# Estimates from a network trained on simulations for possibly hypothetical materials (not simulated directly)

ML-DFT (r2SCAN) gives trigonal Ca3V6O6N8 (P-3) a CBM effective mass of 1.9 m₀. ML-r²SCAN+rVV10 gives AlGa3Si2S10 (P3121) a CBM effective mass of 0.5 m₀. ML-r²SCAN+rVV10 gives Rb4La3CeSe8 (R-3m) a CBM effective mass of 7 m₀. ML-DFT (r2SCAN) predicts that triclinic GaPO3Se (P1) has a CBM effective mass of 0.5 m₀. ML-r²SCAN+rVV10 predicts that monoclinic Mg3SnP2Se2 (P2/m) has a CBM effective mass of 0.25 m₀. ML-r²SCAN, without spin-orbit coupling, over all directions predicts that monoclinic Hf2TeO6 (P21) has a CBM effective mass of 1.5 m₀. ML-r²SCAN+rVV10 gives Ba2PtSi2O7 (P-421m) a CBM effective mass of 1.6 m₀. ML-r²SCAN+rVV10 predicts that triclinic C14H17N3 (P-1) has a CBM effective mass of 5 m₀.